Crystal  Space group  Functional  Bulk modulus [GPa]
tetragonal Zr4OsCo3  I4/mmm, tetragonal  ML-r2SCAN  154
triclinic Ag2VF6  P-1, triclinic  ML-r2SCAN+rVV10  41.3